Estimates, from a fitted model

ML-estimated Debye temperature [K]:
GdSn | 229
Fe7Si3 | 564
S16Sn5Zn6 | 249
ErHg4Ni | 171
Cs3Ta2Se11 | 129
EuNiSn3 | 218
tetragonal Gd2Nb3 (P42/mnm, #136) | 211
Ta0.19Mn2.81 | 426
B2SiYb5 | 206
InS6Ta3 | 241
B12Si3Ti | 988
Dy0.97Tb0.03 | 181
CMn2NiO8Rh2 | 414
IrRe2SY | 256
Fe2La | 223
hexagonal Al7Ba3Fe3 (P63mc, #186) | 263
Bi4Ce3Rh3 | 211
ordered Hf1.5Ti0.5SiC | 456
B2Ni3O12Si3 | 743
Ga6HoNi6 | 378
cubic Co1.2Rh0.8 (Pm-3m, #221) | 428
Mn2OZr4 | 307
tetragonal EuRu2Si2 (I4/mmm, #139) | 309
As4BaCo2EuMn2 | 263